ML estimates for known or invented materials

Calculations on Ca3CoPtO6 in C2/c with ML-HSE06 yield a predicted electronic band gap of 3.83 eV.